Estimates for ideal, clean interfaces

MoB2 (10-11)/W2C (101) stack by ML-r²SCAN+rVV10 → interfacial work of separation 5.28 J/m²
Au (111)/SrHg (111) stack by ML-r²SCAN+rVV10 → interfacial work of separation 2 J/m²
MoP (0001)/IrO2 (100) stack by ML-r²SCAN+rVV10 → interfacial work of separation 4.56 J/m²
P-6m2 WN(10-10) on Pnnm In4Se3(100) by ML-r²SCAN+rVV10 (remark: this method failed a lab check: work of separation) → interfacial work of separation 0.62 J/m²
ScSb (100)/PdAs2 (100) stack by ML-r²SCAN+rVV10 → interfacial work of separation 1.4 J/m²
ThN (111)/TaSe3 (001) stack by ML-r²SCAN+rVV10 → interfacial work of separation 2.84 J/m²
YPd3 (110)/LaScO3 (100) stack by ML-r²SCAN+rVV10 (remark: this method failed a lab check: work of separation) → interfacial work of separation 2.03 J/m²
Cu2CdSiTe4 (110)/GaSb (110) stack by ML-r²SCAN+rVV10 → interfacial work of separation 0.67 J/m²
Cccm SrGa2Te4(010) on R3m InSe(0001) by ML-r²SCAN+rVV10 → interfacial work of separation 0.24 J/m²
P-6m2 TaN(10-10) on Cmcm YSi(010) by ML-r²SCAN+rVV10 → interfacial work of separation 2.24 J/m²
P4132 Nb3Al2C(110) on Fm-3m Li2Se(110) by ML-r²SCAN+rVV10 (remark: this method failed a lab check: work of separation) → interfacial work of separation 1.25 J/m²
Ta2O5 (111)/Zr3GeO8 (001) stack by ML-r²SCAN+rVV10 → interfacial work of separation 1.51 J/m²
V2GaC (0001)/MoC (10-10) stack by ML-r²SCAN+rVV10 → interfacial work of separation 6.54 J/m²
Pnma MoGe2(100) on Pm-3m NdCd(100) by ML-r²SCAN+rVV10 → interfacial work of separation 3.04 J/m²
HfSiO4 (100)/Al5C3N (0001) stack by ML-r²SCAN+rVV10 → interfacial work of separation 1.04 J/m²
Ta2AlC (0001)/VH2 (110) stack by ML-r²SCAN+rVV10 → interfacial work of separation 4.09 J/m²